* RbCdSF in P63mc: ML-r2SCAN+rVV10 bulk modulus B 37 GPa
* BrClMoSe$_{2}$ in #2: ML-r2SCAN+rVV10 bulk modulus B 25 GPa
* Ca$_{3}$MgSnTe$_{5}$ in #160: ML-r2SCAN bulk modulus B 41 GPa
* B$_{2}$MnTa$_{5}$W$_{4}$Zn$_{3}$ in #8: ML-r2SCAN bulk modulus B 224 GPa
* Co$_{2}$ScZr$_{3}$ in #67: ML-r2SCAN bulk modulus B 97 GPa
* InPdPtY in #186: ML-PBEsol bulk modulus B 124 GPa
* Ba3AsI2 in C2/m: ML-r2SCAN+rVV10 bulk modulus B 26 GPa
* VBeAl5 in P4/mmm: ML-r2SCAN bulk modulus B 100 GPa
* Ca$_{3}$Ge$_{2}$Ni$_{6}$ in #229: ML-r2SCAN bulk modulus B 93 GPa
* Ag$_{2}$Mg$_{3}$Sr$_{4}$ in #119: ML-r2SCAN bulk modulus B 24 GPa
* Gd2VN3 in Immm: ML-r2SCAN bulk modulus B 186 GPa
* K$_{7}$N$_{10}$Zr in #1: ML-r2SCAN bulk modulus B 24 GPa
* Cu$_{6}$O$_{6}$Se$_{4}$Sn$_{3}$Te$_{2}$Zn$_{3}$ in #5: ML-r2SCAN+rVV10 bulk modulus B 83 GPa
* ScGa3O6 in P31: ML-r2SCAN+rVV10 bulk modulus B 201 GPa
* B$_{8}$Rh$_{12}$Ta$_{3}$Tb in #194: ML-r2SCAN bulk modulus B 270 GPa
* Sn$_{2}$Cd(SeO$_{4}$)$_{2}$·2H$_{2}$O in #14: ML-r2SCAN bulk modulus B 35 GPa